Estimated by a model fitted to DFT

When N_i migration in monoclinic HfO2 in P21/c (monoclinic, 3+ charge state) is calculated with ML-estimated hybrid DFT (HSE06), the migration barrier is 1.92 eV.
We ran estimated hybrid DFT (HSE06) on an O vacancy paired with the vanadium interstitial in alpha-Al2O3 in R-3c (remark: shallow levels aren't counted) and found that its transition level above valence band (+3/+2) is 2.67 eV.
When O_i migration in cubic GaAs in F-43m (zinc-blende, 2- charge state) is calculated with ML-hybrid DFT (HSE06), the migration barrier is 1.82 eV.
We ran surrogate hybrid DFT (HSE06) on an As-on-Zn substitution paired with an In-on-Zn substitution in zincite (ZnO) and found that its binding energy (positive if they attract) (As_Zn(+3) + In_Zn(+1) → As_Zn–In_Zn(+4)) is -1.4 eV.